Approximate values from a learned model for known or invented materials (not calculations):

According to ML-r2SCAN, tetragonal Cu2ScP2 (space group I4/mmm) has a bulk modulus of 128 GPa. According to ML-r²SCAN+U, CrSiO4 (space group I41/a) has a bulk modulus of 232 GPa.